## La$_{2}$LiIn(001) slab (space group P4/mmm, #123)
ML-r²SCAN results
surface energy σ: 0.81 J/m^2

## AgBSeS (space group I212121)
ML-r2SCAN+rVV10 results
effective mass of electrons: 0.34 m_0

## KLa$_{3}$B$_{24}$ (space group Im$\bar{3}$m, #229)
ML-r2SCAN, quasi-harmonic to first order results
average linear CTE at 300 K (r2SCAN): 4.8 ×10⁻⁶ K⁻¹

## AcSnF7 (space group P-42m)
ML-HSE06 results
optical dielectric constant: 2.03

## amorphous Ge$_{51}$In$_{14}$Te$_{35}$
ML-r2SCAN+rVV10 results
remark: a learned potential made the glass
formation energy per atom: 0.01 eV atom⁻¹

## cubic titanium carbide (100) contact on orthorhombic Si$_{2}$CN$_{4}$ (100)
ML-r2SCAN+rVV10 with HSE06 band edges results
remark: this method failed a lab check
Φ$_{Bn}$: 3.70 eV

## LiMgIn3P4 (space group I222), (011) surface
ML-r2SCAN+rVV10 results
E$_{vac}$ − E$_{VBM}$: 4.95 eV

## Sc6N5H (space group C2/m)
ML-r²SCAN results
estimated band-gap energy: 0.00 eV